Properties predicted by machine learning for materials that may not exist (not calculations):

ML-r2SCAN run on MgSc5Nb6O17 (space group #216) finished: shear modulus of elasticity = 66 GPa